Cu₁₁As (P4/mmm, #123) | ML-r2SCAN, quasi-harmonic to first order | mean linear thermal expansion at 300 K by r2SCAN: 17 10⁻⁶/K
Mg3Mo7O24 (P-1) | ML-r2SCAN+U | mean linear thermal expansion at 300 K: 11 ppm/K